## Co3Si6H (space group P-3m1), (10-12) surface
an ML model of the study of adsorption in HSE06 (starting from r2SCAN's structures) results
adsorption energy of OH by HSE06: -0.89 eV

## Mn3Si4 (space group I4/mmm), (103) surface
ML-BEEF-vdW, on RPBE's structures results
adsorption energy of CO by BEEF-vdW: -1.49 eV

## Cu₅O₈ (space group C2/m), (31-1)-oriented surface
an ML model of the study of adsorption in HSE06 (starting from r2SCAN's structures) results
adsorption energy of O by HSE06: 3.03 eV

## Rb₃Si₇Tc₇H₅Pd (space group P2), (001)-oriented surface
ML-RPBE results
adsorption energy of N by RPBE: 0.93 eV

## Fe₂F₅Pd₅ (space group C2/m), (311)-oriented surface
ML-r²SCAN results
adsorption energy of OOH by r2SCAN: 3.41 eV

## Be2SnSiP4 (space group I-4), (100) surface
ML-r²SCAN results
adsorption energy of NH3 by r2SCAN: -1.35 eV

## strontium phosphide (Sr₃P₂) (space group Pnma), (010)-oriented surface
an ML model of the study of adsorption in HSE06 (starting from r2SCAN+rVV10's structures) results
adsorption energy of S by HSE06: -1.80 eV

## LaIn₈SbTe₆ (space group P-4m2), (111)-oriented surface
ML-r²SCAN results
adsorption energy of O by r2SCAN: -0.29 eV

## hafnium phosphide (HfP) (space group P6₃/mmc), (10-10)-oriented surface
ML-RPBE results
adsorption energy of O by RPBE: -2.01 eV

## Zr2Ge3 (space group Pmma), (100) surface
an ML model of the study of adsorption in HSE06+D4 (starting from r2SCAN's structures) results
adsorption energy of NH3 by HSE06+D4: -1.16 eV

## Ti₃Fe (space group Fm-3m), (100)-oriented surface
ML-r²SCAN results
adsorption energy of OH by r2SCAN: -2.38 eV

## YAg₆P₄ (space group P-6m2), (20-21)-oriented surface
ML-r²SCAN results
adsorption energy of O by r2SCAN: -0.49 eV

## CaMgAuIn (space group Amm2), (001)-oriented surface
ML-RPBE results
adsorption energy of CO by RPBE: -0.47 eV

## Ba₂PtAs₃ (space group Fmmm), (010)-oriented surface
ML-RPBE results
adsorption energy of C by RPBE: 3.78 eV

## Rh2Ni21C6 (space group Fm-3m), (111) surface
ML-r²SCAN results
adsorption energy of S by r2SCAN: -2.18 eV

## Zr3Ti3In2B4 (space group P63/mmc), (0001) surface
ML-RPBE results
adsorption energy of COOH by RPBE: -2.75 eV

## Mg₅Cu₄Ge (space group P321), (20-21)-oriented surface
an ML model of the study of adsorption in HSE06+D4 (starting from r2SCAN+rVV10's structures) results
adsorption energy of C by HSE06+D4: 3.18 eV

## BiCu₃S₄ (space group I-42m), (102)-oriented surface
an ML model of the study of adsorption in HSE06 (starting from r2SCAN's structures) results
adsorption energy of H2O by HSE06: -0.42 eV

## HfPd₅Sn (space group P4/mmm), (001)-oriented surface
ML-BEEF-vdW, on RPBE's structures results
adsorption energy of H by BEEF-vdW: -0.22 eV

## Gd5SbTe4 (space group C2/m), (31-2) surface
an ML model of the study of adsorption in HSE06 (starting from r2SCAN's structures) results
adsorption energy of O by HSE06: -1.26 eV

## Y₅O₂ (space group C2/c), (22-1)-oriented surface
ML-r²SCAN results
adsorption energy of OH by r2SCAN: -3.02 eV

## Y₆SbTe₅ (space group C2/m), (11-1)-oriented surface
an ML model of the study of adsorption in HSE06 (starting from r2SCAN's structures) results
adsorption energy of S by HSE06: -1.96 eV

## Pt₃In (space group Pm-3m), (111)-oriented surface
ML-r²SCAN results
adsorption energy of F by r2SCAN: 0.32 eV

## Ti₄MnIr₃ (space group P4/mmm), (110)-oriented surface
an ML model of the study of adsorption in HSE06+D4 (starting from r2SCAN's structures) results
adsorption energy of O by HSE06+D4: -2.56 eV

## Li3Ni4CoO8 (space group C2/m), (10-1) surface
an ML model of the study of adsorption in HSE06 (starting from r2SCAN's structures) results
adsorption energy of CO by HSE06: -0.77 eV

## Li6LaY2Cu18Ag9 (space group Cmm2), (001) surface
ML-r²SCAN results
adsorption energy of S by r2SCAN: -2.40 eV

## MoNiP₂ (space group P6₃/mmc), (0001)-oriented surface
an ML model of the study of adsorption in HSE06+D4 (starting from r2SCAN's structures) results
adsorption energy of H by HSE06+D4: -0.54 eV

## Au13Al2 (space group P-1), (01-1) surface
ML-RPBE results
adsorption energy of H by RPBE: 0.12 eV

## cesium lithium tungstate (CsLiWO₄) (space group Cc), (010)-oriented surface
ML-RPBE results
adsorption energy of S by RPBE: 1.11 eV

## Zr₄TiN₅ (space group R-3m), (01-18)-oriented surface
ML-RPBE results
adsorption energy of OH by RPBE: -1.55 eV

## ZrNbMo (space group Imma), (110) surface
ML-RPBE results
adsorption energy of N by RPBE: -2.59 eV

## half-Heusler LiInSi, (110)-oriented surface
ML-r²SCAN results
adsorption energy of S by r2SCAN: -1.50 eV